These calculated values have been blurred a little, so none is exact

At the approximate DFT-HSE06 level, the complex formed by Ge incorporated on the Si sublattice and vanadium incorporated on the Si sublattice in 4H-silicon carbide shows a binding energy (Fermi level at the conduction band minimum, positive = bound) of 0.24 eV. At the approximate DFT-HSE06 level, a nearest-neighbor Ga_As–V_As pair in ZB gallium arsenide (remark: Ga_As–v_As(-3) can rearrange into a lower defect; Ga_As–v_As can rearrange into a lower defect; v_As can rearrange into a lower defect) shows a binding energy ((Ga_As-V_As)^3- formed from Ga_As^2- + V_As^-, positive = bound) of 0.11 eV. According to approximate DFT-HSE06, N on O's site next to Ta on Hf's site in HfO2 (Pca21) has a binding energy ((N_O-Ta_Hf)^4+ formed from N_O^3+ + Ta_Hf^+, positive = bound) of 0.09 eV.